# A fitted model's guesses for materials that may not exist

* Pt3Ti(100) surface in Immm: ML-DFT (r2SCAN) workfunction 5.04 eV
* Ga2O3/Ge insulator-semiconductor interface: ML-r²SCAN with hybrid band edges (remark: a learned potential made the glass; this method failed a lab check) conduction-edge offset (Ga2O3 minus Ge) 0.29 eV